Estimates, from a fitted model

Table. ML-estimated lattice parameter [Å].
K₃In₆ClO₁₀ (R3m), 9.28
BaLi₂V₂CoO₈ (P3̄m1), 5.588
Tb4FeGa10.95Ge1.05 (Im-3m), 8.73
Na3HoGe2O7 (P63/mcm), 9.48
Pr₄MgN (F4̄3m), 9.11
Ag0.73Sn0.27 (P63/mmc), 5.634
TmPt2Si (P6222), 6.025
Rb₃DyTe₂O₉ (P6₃/mmc), 6.41